Surrogate-model predictions for materials that may not exist (not first-principles results)

- C-type Dy2O3: ML-r²SCAN+U (remark: without LO-TO splitting) maximum zone-center phonon frequency (no LO-TO splitting) 595 cm⁻¹
- GaGe2SbTe6 (space group P1): ML-HSE06 (remark: without LO-TO splitting) maximum zone-center phonon frequency (no LO-TO splitting) 254 cm⁻¹
- L12-ordered CoPt3: ML-r2SCAN (remark: without LO-TO splitting) maximum zone-center phonon frequency (no LO-TO splitting) 191 cm⁻¹
- orthorhombic Ba6Zr3Sc3V3O25 (space group Cmcm): ML-r2SCAN (remark: without LO-TO splitting) maximum zone-center phonon frequency (no LO-TO splitting) 917 cm⁻¹
- trigonal ScAlWO6 (space group P-31c): ML-r2SCAN (remark: without LO-TO splitting) maximum zone-center phonon frequency (no LO-TO splitting) 844 cm⁻¹
- La4N2Se3 (space group C2/c): ML-r²SCAN+rVV10 (remark: without LO-TO splitting) maximum zone-center phonon frequency (no LO-TO splitting) 536 cm⁻¹
- hexagonal Ga3O3N (space group P-6): ML-r2SCAN (remark: without LO-TO splitting) maximum zone-center phonon frequency (no LO-TO splitting) 823 cm⁻¹
- Rb6SbO5Cl (space group F-43m): ML-r²SCAN+rVV10 (remark: without LO-TO splitting) maximum zone-center phonon frequency (no LO-TO splitting) 630 cm⁻¹
- orthorhombic Bi2ZrO5 (space group Cmcm): ML-r²SCAN0 (remark: without LO-TO splitting) maximum zone-center phonon frequency (no LO-TO splitting) 711 cm⁻¹
- monoclinic Na2HPO3 (space group P21/c): ML-r2SCAN (remark: without LO-TO splitting) maximum zone-center phonon frequency (no LO-TO splitting) 2445 cm⁻¹
- triclinic Li3Hf2Ag4F20 (space group P-1): ML-r2SCAN (remark: without LO-TO splitting) maximum zone-center phonon frequency (no LO-TO splitting) 621 cm⁻¹
- triclinic SrSc4Ga2O10 (space group P1): ML-r2SCAN (remark: without LO-TO splitting) maximum zone-center phonon frequency (no LO-TO splitting) 740 cm⁻¹
- tetragonal TiTePb6O11 (space group P-4): ML-HSE06 (remark: without LO-TO splitting) maximum zone-center phonon frequency (no LO-TO splitting) 779 cm⁻¹
- rhombohedral FrPd2O3 (space group R-3m): ML-r²SCAN+U (remark: without LO-TO splitting) maximum zone-center phonon frequency (no LO-TO splitting) 575 cm⁻¹
- monoclinic ZnMnAs2O7 (space group Cc): ML-r²SCAN+U (remark: without LO-TO splitting) maximum zone-center phonon frequency (no LO-TO splitting) 910 cm⁻¹
- Li5Te2Br (space group Imm2): ML-r2SCAN (remark: without LO-TO splitting) maximum zone-center phonon frequency (no LO-TO splitting) 387 cm⁻¹